Rough figures, taken from calculations and perturbed at random

approximate r2SCAN gives Ge on the Ti site paired with a Ti vacancy [-4] in TiO2 (space group I41/amd) (anatase) (remark: The r2SCAN search in 96 sites also met a path whose top is at only about 2.0 eV) a rate-limiting migration barrier (within the (1 0 -1) plane) of 2.33 eV. approximate HSE06 gives Sn replacing a Hf atom next to W substituting for Hf in monoclinic HfO2 a distance of the -2/-3 level below the conduction band of 0.25 eV. approximate HSE06 predicts that Ca on Ga's site next to Li on Ga's site in β-Ga2O3 (remark: the host may rearrange around Ca_Ga–Li_Ga(+1)) has a fixed-charge binding energy for Ca_Ga(0) + Li_Ga(+1) → Ca_Ga–Li_Ga(+1) of 1.67 eV. approximate HSE06 gives Mg occupying one Al site paired with one Zn atom in place of a host Al atom at nearest-neighbour distance in wurtzite AlN a ε(+1/0) referenced to the valence band edge of 0.01 eV. approximate HSE06 gives a C atom occupying a B site paired with Si at a B site in c-BN a +2/0 charge-state transition energy above the VBM of 3.87 eV. approximate HSE06 predicts that N on P's site next to O on P's site in zinc-blende InP has a binding energy with pair and constituents neutral of 0.27 eV. approximate HSE06 predicts that a Li_i interstitial beside Pt on the Si site in silicon has a 0/-1 ionization level above the VBM of 0.79 eV. approximate HSE06 gives Fe in place of one Ga atom next to a H_i interstitial in wurtzite GaN (space group P63mc) a thermodynamic +1/0 level above the valence band of 1.27 eV. approximate HSE06 gives the Cl_O substitutional defect immediately neighbouring Ge on the Al sublattice in α-Al2O3 a transition level above valence band (+2/0) of 4.68 eV. approximate r2SCAN predicts that the Fe interstitial, q = 0 in 4H-SiC (unpaired electrons: 2) has a hopping barrier for long-range diffusion (within the (0 0 1) plane) of 2.12 eV. approximate HSE06 gives Sn at a site normally held by Si and H at an interstitial site side by side in α-quartz SiO2 a defect-pair binding energy for Sn_Si(0) + H_i(+1) → Sn_Si–H_i(+1) of 0.53 eV. approximate HSE06 predicts that a vacancy of Zr next to interstitial H in zircon, ZrSiO4 (remark: the host may rearrange around v_Zr–H_i(+1)) has a ε(+1/-1) above the valence band maximum of 1.81 eV. approximate HSE06 gives Zr in place of one La atom next to a missing O atom in hexagonal La2O3 a transition level for +3/+2 relative to the VBM of 3.97 eV. approximate HSE06 predicts that the Ta_Hf-V_Zr complex in HfZrO4 (space group Pc) (an ordered alloy) (remark: the host may rearrange around Ta_Hf–v_Zr(0); Ta_Hf–v_Zr can rearrange into a lower defect) has a transition level above valence band (0/-1) of 1.58 eV. approximate HSE06 gives a complex of Hf at an In site and a Ga vacancy in crystalline InGaZnO4, with Ga and Zn ordered in rows (remark: Hf_In–v_Ga(+2) can rearrange into a lower defect; the host may rearrange around Hf_In–v_Ga(+2); Hf_In–v_Ga can rearrange into a lower defect; the host may rearrange around v_Ga(0); v_Ga can rearrange into a lower defect) a binding energy (positive if they attract) (Hf_In(+1) + v_Ga(0) + h⁺ → Hf_In–v_Ga(+2)) of 0.88 eV. approximate HSE06 gives N on O's site next to interstitial H in sinoite (Si2N2O) a +1/0 charge-state transition energy above the VBM of -0.25 eV. approximate r2SCAN gives Hf(i) [+2] in InGaAs2 (ordered zinc-blende) a migration enthalpy (within the (0 0 1) plane) of 0.48 eV. approximate HSE06 gives Cl on O's site next to Nb on Zr's site in m-ZrO2 a binding energy, neutral complex from neutral partners of 0.92 eV. approximate HSE06 predicts that the 1NN complex of substitutional Sn on the Zn site with Sn substituting for Zn in wurtzite ZnO has a binding energy with pair and constituents neutral of 0.11 eV. approximate HSE06 gives N on Ge's site next to interstitial H in germanium (remark: N_Ge–H_i(-1) may not be converged; at or just beyond a band edge in HSE06) a -1/-2 level, VBM-referenced of 0.7 eV. approximate HSE06 gives a nearest-neighbor pair of a vacant gallium site and beryllium replacing a gallium atom in zinc-blende GaAs (space group F-43m) (remark: Be_Ga–v_Ga can rearrange into a lower defect) a transition level below conduction band (-3/-4) of 0.12 eV. approximate HSE06 gives one O atom in place of a host N atom with Mg substituting for Si as its nearest neighbour in β-Si3N4 (remark: the host may rearrange around Mg_Si–O_N(-3); the host may rearrange around O_N(-1)) an energy gain upon Mg_Si(-2) + O_N(-1) → Mg_Si–O_N(-3) of -0.42 eV. approximate r2SCAN predicts that Li substituting Ca and migrating via a Ca vacancy with charge -3 in CaF2 (fluorite-type) (remark: The guest and the vacancy have formal charges of one sign, so they may repel, and be kept together only by the definition) has a rate-limiting migration barrier (in all three dimensions) of 1.61 eV. approximate HSE06 gives the H_i-H_i pair in bulk 2H-MoS2 a E_B (neutral) of 1.56 eV. approximate HSE06 predicts that the Cl_S-H_i pair in 2H-WS2 (space group P63/mmc) has a binding energy (positive if they attract) (Cl_S(0) + H_i(0) → Cl_S–H_i(0)) of 1.16 eV.